Estimates, from a fitted model

ML-estimated band gap [eV]
Zn2W2.25S0.75O8 = 3.30
Cl8Ga2Ti = 2.84
sodium silver sulfide NaAg7S4 = 1.03
Ba3Er2As0.2P3.8S16 = 3.22
Ge0.2Te0.04Pb0.8Se0.96 = 0.36
Ba2ScTa0.99Mo0.01O6 = 4.04
Li5PW5O20 = 4.05
barium strontium molybdenum oxide Ba2SrMoO6 = 2.84
Si0.85Ge0.15O2 = 7.46
CoSb2S6 = 1.21
Rb2NaSmCl6 = 6.26
W2SBr2 = 1.74
Fe1.8902Cu0.0788P0.0187O3 = 2.24
barium niobium zinc sulfide Ba3Nb2ZnS9 = 1.48
SmTlS2 = 2.03
dysprosium magnesium oxide Dy0.99Mg0.01O2 = 4.89
TlGaTe0.02S1.98 = 2.70
Gd2Se0.12S2.88 = 2.57
AlSiTe3 (P-31m) = 1.49
zinc mercury sulfide Zn0.96Hg0.04S = 3.29
Ge0.97Sn0.03S = 1.56
Pr0.77Lu0.23VO4 (I41/amd) = 3.41
TaAgSe2S7 (Cmcm) = 1.52
Al0.56In0.44P = 2.32